Machine-learning estimates, not calculations

estimated hybrid DFT (HSE06) predicts that a P–Li defect pair (P_Si–Li_i) in α-quartz silica (remark: shallow levels aren't counted) has a (0/2-) defect level above the top of the valence band of 7.59 eV.